ML estimates for real and hypothetical materials (not simulated directly)

Hf in Ag at 600 K / ML-r²SCAN / grain-boundary segregation free energy ΔG_seg -0.09 eV
H in Ni at 450 K / ML-r²SCAN / grain-boundary segregation free energy ΔG_seg -0.31 eV
ruthenium containing dissolved palladium at 600 kelvin / ML-r²SCAN / grain-boundary segregation free energy ΔG_seg -0.38 eV
nickel containing dissolved mercury at 700 kelvin / ML-r²SCAN / grain-boundary segregation free energy ΔG_seg -0.79 eV